Within ML-r2SCAN+rVV10 with HSE06 band edges, a ruthenium(0001)/B-type pentoxide-type tantalum pentoxide (110) stack is found to have an electron barrier of 1.8 eV.
V(110) on CdF2(111) (fluorite structure) was studied in ML-r2SCAN+rVV10 with HSE06 band edges, where its electron barrier equals 0.2 eV.
a cadmium(0001)/rhombohedral perovskite-type lanthanum aluminate (10−14) stack was studied in ML-r2SCAN+rVV10 with HSE06 band edges, where its electron barrier equals 1.3 eV.
Ag(001) on SrSnO3(001) (orthorhombic perovskite structure) was studied in ML-r2SCAN+rVV10 with HSE06 band edges, where its electron barrier equals 0.4 eV.
a rhodium(001)/X1 oxyorthosilicate-type lanthanum oxyorthosilicate (100) stack was studied in ML-r2SCAN+rVV10 with HSE06 band edges, where its electron barrier equals 3.1 eV.
Within ML-r2SCAN+rVV10 with HSE06 band edges, a tantalum(110)/orthorhombic perovskite-type calcium zirconate (001) stack is found to have an electron barrier of 1.1 eV.
Within ML-r2SCAN+rVV10 with HSE06 band edges, Pb(001) on YVO4(100) (zircon structure) is found to have an electron barrier of 0.3 eV.
Within ML-r2SCAN+rVV10 with HSE06 band edges, Pb(111) on YF3(001) (β-YF3 structure) is found to have an electron barrier of 4.2 eV.